## amorphous Sc–Ge–S (34 at.% Sc, 10 at.% Ge and 56 at.% S)
ML-r2SCAN with HSE06's shift results
remark: a learned potential made the glass; this method failed a lab check
predicted Tauc bandgap Eg: 2.56 eV

## Ca2SeO(110) slab (P4/mmm), from the bulk band edges
ML-r2SCAN+rVV10 results
VBM depth below vacuum: 4.40 eV